- yttrium orthoaluminate [R3c, no. 161], oxygen self-interstitial: ML-HSE (remark: further charges may be stable) transition level ε(+1/0) measured from the VBM 0.7 eV
- O5 Sr1 Zr2 [Cmcm, no. 63], selenium substituting for oxygen: ML-HSE (remark: further charges may be stable) transition level ε(0/−1) measured from the VBM 4.9 eV
- Mn5 V4 Zn1 [P4/mmm, no. 123]: ML-r²SCAN rigidity modulus 76 GPa
- W6Co16Si7 [Fm-3m]: ML-r²SCAN (remark: without LO-TO splitting) highest Γ-point phonon frequency 489 cm⁻¹
- Mg4Zr4As3N11 [P1]: ML-HSE estimated band-gap energy 1.5 eV
- Ge1 Pa1 Sr2 [P2_1/m, no. 11]: ML-r²SCAN plasma energy ħω_p 1.3 eV
- samarium oxybromide [P4/nmm, no. 129], samarium self-interstitial: ML-HSE (remark: further charges may be stable; 4f levels left out) transition level ε(0/−1) measured from the VBM 4.9 eV
- P1 Ru1 Se1 [P2_1/c, no. 14], iodine substituting for selenium: ML-HSE (remark: further charges may be stable) transition level ε(0/−1) measured from the VBM 0.7 eV
- amorphous Si0.59Ba0.41O1.59: ML-r2SCAN+rVV10 (remark: a learned potential made the glass) E-modulus 53 GPa
- Ba2 Sc1 [Cmcm, no. 63]: ML-r²SCAN bulk modulus B0 13 GPa
- ordered Cs0.5Rb0.5Sn [P2_12_12_1, no. 19]: ML-HSE estimated band-gap energy 1.4 eV
- tetragonal SrS2(112)/SiC(100) [F-43m] interface, lattice match 2: ML-r2SCAN+rVV10 (remark: this method failed a lab check) interfacial work of separation 2.8 J/m2